Properties predicted by machine learning (not first-principles results).

ML-r²SCAN run on TiTaC2 (R-3m) finished: resistivity ρ at 300 K = 15 μΩ cm
ML-r²SCAN run on Ni7Sb3 (C2/m) finished: resistivity ρ at 300 K = 29 μΩ cm
ML-PBEsol + spin-orbit coupling run on Mg4IrIn (I422) finished: resistivity ρ at 300 K = 24 μΩ cm
ML-PBEsol run on NbVPd4 (Pmmm) finished: resistivity ρ at 300 K = 26 μΩ cm
ML-PBEsol + spin-orbit coupling run on Hf2TaIn (P4/mmm) finished: resistivity ρ at 300 K = 36 μΩ cm
ML-r²SCAN run on MgSc3N4 (Pm-3m) finished: resistivity ρ at 300 K = 22 μΩ cm
ML-r²SCAN run on Ti3VN3 (Cm) finished: resistivity ρ at 300 K = 48 μΩ cm
ML-r²SCAN run on Yb2HfZr3Ir2Au10 (P4/mmm) finished: resistivity ρ at 300 K = 32 μΩ cm
ML-r²SCAN run on Pd4Pt5 (Immm) finished: resistivity ρ at 300 K = 13 μΩ cm
ML-r²SCAN run on Mn2Co2NO (Amm2) finished: resistivity ρ at 300 K = 58 μΩ cm
ML-r²SCAN run on Hf11N12 (R3m) finished: resistivity ρ at 300 K = 55 μΩ cm
ML-PBEsol + spin-orbit coupling run on HfCuSn (P63mc) finished: resistivity ρ at 300 K = 33 μΩ cm